Formula & Space group & System & Functional & Result \\
\hline
Br6 Fr2 K10 O5 & P1 & - & ML-r2SCAN & κ_L (avg., isotopically pure, 300 K, r2SCAN-BTE) 0.42 W/m·K \\
B2 Ba1 Mg1 S5 & P2₁/m & temperature: 300 K & ML-r2SCAN & isotopically pure lattice thermal conductivity 1.11 W/m·K \\
Be1 Rb4 Sb2 & R3̄m & temperature: 300 K & ML-r2SCAN+rVV10 & isotopically pure lattice thermal conductivity 0.81 W/m·K \\
Cd8 Se1 Te7 & F4̄3m & temperature: 300 K & ML-r2SCAN+rVV10 & isotopically pure lattice thermal conductivity 3.7 W/m·K \\
Be3 Cr2 Mo3 N10 & R3m & temperature: 300 & ML-r2SCAN & κ_L (avg., isotopically pure, 300 K, r2SCAN-BTE) 51 W/m·K \\
F7 Hf1 Ra1 Rb1 & Pnma & temperature: 300 K & ML-r2SCAN & isotopically pure lattice thermal conductivity 0.83 W/m·K \\
Na6Ga6PdPtO16 & R-3m & at 300 K & ML-r2SCAN & isotopically pure lattice thermal conductivity 8.0 W/m·K \\
Al8 Ca2 Ga2 S14 Se3 & P1̄ & temperature: 300 & ML-r2SCAN+rVV10 & κ_L (avg., isotopically pure, 300 K, r2SCAN-BTE) 1.07 W/m·K \\
Hf2 O6 Ti1 & Immm & temperature: 300 & ML-r2SCAN & κ_L (avg., isotopically pure, 300 K, r2SCAN-BTE) 7.3 W/m·K \\
In4 S1 Se3 & R3m & temperature: 300 K & ML-r2SCAN+rVV10 & isotopically pure lattice thermal conductivity 7.2 W/m·K \\
F6 La1 Pb1 Rb1 & Imm2 & temperature: 300 K & ML-r2SCAN+U & isotopically pure lattice thermal conductivity 1.24 W/m·K \\
Al1 Cu1 Hf1 S4 & Imma & temperature: 300 K & ML-r2SCAN+rVV10 & isotopically pure lattice thermal conductivity 4.2 W/m·K \\
tricalcium orthophosphate & R3̄ & temperature: 300 K & ML-r2SCAN+U & isotopically pure lattice thermal conductivity 1.59 W/m·K \\
Zn2CuO3 & Immm & at 300 K & ML-r2SCAN & isotopically pure lattice thermal conductivity 9.5 W/m·K \\
LiBaBi & Pmc21 & temperature: 300 & ML-r2SCAN+rVV10 & κ_L (avg., isotopically pure, 300 K, r2SCAN-BTE) 2.07 W/m·K \\
Ga5 O12 Pa1 Sr2 & C2 & temperature: 300 & ML-r2SCAN & κ_L (avg., isotopically pure, 300 K, r2SCAN-BTE) 1.43 W/m·K \\
manganese monotelluride & P6₃/mmc & temperature: 300 K & ML-r2SCAN+rVV10 & isotopically pure lattice thermal conductivity 2.25 W/m·K \\
Al2 S7 Sr1 Tm2 & Pnma & temperature: 300 & ML-r2SCAN+rVV10 & κ_L (avg., isotopically pure, 300 K, r2SCAN-BTE) 1.40 W/m·K \\
Cu2TiO4 & I41/a & - & ML-r2SCAN & κ_L (avg., isotopically pure, 300 K, r2SCAN-BTE) 8.6 W/m·K \\
RaAlGeH & P3m1 & at 300 K & ML-r2SCAN & isotopically pure lattice thermal conductivity 7.9 W/m·K \\
Be4CdSe5 & P-3m1 & - & ML-r2SCAN+rVV10 & κ_L (avg., isotopically pure, 300 K, r2SCAN-BTE) 9.3 W/m·K \\
Cs1 Ge1 Te4 Tl1 Zn1 & C2/c & temperature: 300 & ML-r2SCAN & κ_L (avg., isotopically pure, 300 K, r2SCAN-BTE) 0.240 W/m·K \\
Al3AgB2S8 & P-6 & at 300 K & ML-r2SCAN & isotopically pure lattice thermal conductivity 2.47 W/m·K \\
Al2 Cr3 Ga4 In3 S18 & P1 & temperature: 300 K & ML-r2SCAN & isotopically pure lattice thermal conductivity 5.1 W/m·K \\
bismuth(III) selenite & P6₃/m & temperature: 300 K & ML-r2SCAN & isotopically pure lattice thermal conductivity 0.94 W/m·K \\
Ba2 Cu2 S5 Zr1 & C2/m & temperature: 300 K & ML-r2SCAN & isotopically pure lattice thermal conductivity 1.91 W/m·K \\
Ni1 O6 Ru1 Te1 & P3̄1c & temperature: 300 K & ML-r2SCAN+U & isotopically pure lattice thermal conductivity 9.8 W/m·K \\
Gd2 H3 N1 & C2/c & temperature: 300 K & ML-r2SCAN & isotopically pure lattice thermal conductivity 6.4 W/m·K \\
Ca5 Ge1 S6 & C2/m & temperature: 300 K & ML-r2SCAN & isotopically pure lattice thermal conductivity 2.70 W/m·K \\
Rh1 Si1 Te1 & P2₁/c & temperature: 300 K & ML-r2SCAN+rVV10 & isotopically pure lattice thermal conductivity 22.1 W/m·K \\
O5 Pt1 Sm2 Sr1 & P4/mbm & temperature: 300 K & ML-r2SCAN & isotopically pure lattice thermal conductivity 2.73 W/m·K \\
As4 B2 Mg1 Sn1 & I4̄2m & - & ML-r2SCAN+rVV10 & κ_L (avg., isotopically pure, 300 K, r2SCAN-BTE) 22.0 W/m·K \\